Estimated by a model fitted to DFT

- cubic CoAl(110) on tetragonal AlInAs2(100) [zincblende (110)]: ML-estimated r2SCAN+rVV10 (remark: this method failed a lab check: work of separation) work of separation 2.1 J m-2